A fitted model's guesses for real and hypothetical materials (not calculations):

| compound | space group | theory | incompressibility [GPa] |
|---|---|---|---|
| BiCO₂ | R3̄m, no. 166 | ML-r2SCAN+rVV10 | 66 |
| Cu₄MoO₁₀Te | C2/c, no. 15 | ML-r2SCAN+U | 113 |
| CoIn₈Sb₁₆Tl₇ | I4̄2m, no. 121 | ML-r2SCAN+rVV10 | 42 |
| Au₂PtSbSc₃Si₂ | Imm2, no. 44 | ML-r2SCAN+D4 | 119 |